{"compound": "Tl2TiSi3O9", "space_group": "P4/mmm", "method": "ML-r2SCAN meta-GGA", "hole effective mass [m_0]": 1.81}
{"compound": "Gd2O6Se", "space_group": "No. 121", "method": "ML-r2SCAN meta-GGA", "CBM effective mass [m_0]": 0.70}
{"compound": "NbB on a CdS(10-10) substrate", "method": "ML-r2SCAN meta-GGA", "energy per unit interface area [J/m²]": 1.19}
{"compound": "Fm-3m Au(100) on P-43m Cu3NbS4(110)", "method": "ML-r2SCAN+rVV10", "remark": "this method failed a lab check", "work of separation [J/m²]": 1.08}
{"compound": "NbSe2/single-layer WSe2 contact", "method": "ML-r2SCAN+rVV10 with HSE06 band edges", "remark": "this method failed a lab check", "Schottky barrier Φn [eV]": 1.85}
{"compound": "Pd(001)–AlN(11−20) interface", "method": "ML-r2SCAN+rVV10 with HSE06 band edges", "Schottky barrier Φn [eV]": 3.46}
{"compound": "Ca2In9La(001) slab", "space_group": "No. 123", "method": "ML-RPBE", "energy of hydrogen adsorption with the revised Perdew–Burke–Ernzerhof (RPBE) functional [eV]": 0.19}
{"compound": "C14H22CoIr4O10", "space_group": "No. 2", "method": "ML-r2SCAN+rVV10", "bulk modulus K [GPa]": 24.6}
{"compound": "B2S3", "space_group": "Cm", "method": "ML-r2SCAN meta-GGA", "r2SCAN-BTE orientationally averaged lattice thermal conductivity at 300 K in the isotopically pure limit [W/(m K)]": 20.1}
{"compound": "PdSn3 on a CdSe(10-10) substrate", "method": "ML-r2SCAN meta-GGA", "energy per unit interface area [J/m²]": 0.47}
{"compound": "Li2S4SiZn", "space_group": "No. 82", "system": "Zn antisite on the Si site (ZnSi)", "method": "ML-r2SCAN with HSE06 band edges", "remark": "further charges may be stable", "acceptor level (0/−) above Ev [eV]": 1.37}
{"compound": "monolayer phosphorene on In(101)", "method": "ML-r2SCAN+rVV10 with HSE06 band edges", "remark": "this method failed a lab check", "Schottky barrier Φn [eV]": 0.33}